Crystal & Symmetry & Theory & Heat of formation [eV atom⁻¹] \\
\hline
Ga2TeS & R3m & ML-DFT-HSE06 & -0.53 \\